Surrogate-model predictions

Calculations on migration of the Cr interstitial in ordered zinc-blende SiGe (charge state 0) with estimated r2SCAN meta-GGA yield a migration barrier of 1.03 eV.

Calculations on the Se_N–Mn_Ga center in wurtzite gallium nitride with ML-HSE06 hybrid DFT yield a binding energy for Mn_Ga (q = 0) + Se_N (q = +1) ⇌ (Mn_Ga–Se_N) (q = +1) (> 0 is attractive) of 0.56 eV.

Calculations on Ta on Si's site next to interstitial Fe in ZrSiO4 [I41/amd] with surrogate HSE06 hybrid DFT (remark: shallow levels aren't counted) yield a (3+/2+) triple donor level above the valence band of 2.01 eV.

With surrogate HSE06 hybrid DFT, we obtain for the V_N–Si_N center in w-aluminum nitride a binding energy for Si_N (q = -1) + V_N (q = -1) ⇌ (Si_N–V_N) (q = -2) (> 0 is attractive) of 0.75 eV.

With ML-HSE06 hybrid DFT, we obtain for Mn on Ca's site next to Na on Ca's site in CaF2 [Fm-3m] (remark: shallow levels aren't counted) a (0/1−) acceptor level above the valence band of 3.79 eV.

With ML-r2SCAN meta-GGA, we obtain for vacancy-assisted diffusion of substitutional W on Al sites in corundum alumina (charge state -3) a migration barrier of 2.86 eV.

With surrogate HSE06 hybrid DFT, we obtain for the S_Ge–Hf_Ge center in α-germanium a binding energy for Hf_Ge (q = 0) + S_Ge (q = +1) ⇌ (Hf_Ge–S_Ge) (q = +1) (> 0 is attractive) of 0.74 eV.

With ML-predicted HSE06 hybrid DFT, we obtain for the F_i–F_P center in zinc-blende gallium phosphide [F-43m, cubic] a binding energy for Fermi energy at the conduction band edge (> 0 is attractive) of 0.75 eV.

With surrogate HSE06 hybrid DFT, we obtain for migration of the As interstitial in β-silicon nitride (charge state +3) a migration barrier of 0.3 eV.

Calculations on S on O's site next to Si on Ga's site in InGaZnO4 [P2/m] (an ordered alloy) with ML-predicted HSE06 hybrid DFT (remark: shallow levels aren't counted) yield a (3+/1+) transition level above the valence band of 0.7 eV.

Calculations on Be on Ti's site next to Si on Ti's site in rutile TiO2 [P42/mnm] with estimated HSE06 hybrid DFT (remark: shallow levels aren't counted) yield a (1+/0) donor level above the valence band of 0.47 eV.

With estimated r2SCAN meta-GGA, we obtain for Mn migration by the interstitial mechanism in Si2N2O [Cmc21] (orthorhombic, charge +3) a migration barrier of 0.62 eV.